# A fitted model's guesses (not first-principles results)

ML-DFT-r2SCAN run on NbInCa4O8(1 0 0) surface in Cmmm, from the bulk band edges finished: ionization energy = 5.4 eV
ML-DFT-r2SCAN run on KDy(PO4)2·H2O(0 1 0) surface in P21/c, from the bulk band edges (remark: 4f levels left out) finished: ionization energy = 7.2 eV
ML-r²SCAN+rVV10 run on InCa2Cs5Te5Se(-4 1 1) surface in P1, from the bulk band edges finished: ionization energy = 4.2 eV
ML-DFT-HSE06 run on Ba4OCl6 in P63mc, (10-10) surface, from the bulk band edges finished: ionization energy = 6.9 eV